Estimates, from a fitted model

# ML-estimated unit-cell parameter c [Å]; ML-estimated linear coefficient of thermal expansion [ppm/K]; ML-estimated Debye temperature [K]
glaserite-type V$_{2}$LuRb$_{3}$O$_{8}$ = 7.52 19.4 300
BeYPO (P4/nmm, No. 129) = 13.53 9.5 550
Ga$_{2}$YYb (P4/nmm, No. 129) = 7.81 14.9 250
CuFe$_{0.97}$Mn$_{0.03}$O$_{2}$ (R-3m, No. 166) = 18.44 7.0 420
CeSeF (P4/nmm, No. 129) = 7.80 14.5 300
Rb3SmGa3B12S12I (P6322) = 12.89 17.4 270
RbSb$_{0.2}$P$_{0.8}$F$_{6}$ (R-3, No. 148) = 9.07 34.4 180
EuGe$_{2}$Ir$_{2}$ (I4/mmm, No. 139) = 10.91 10.7 230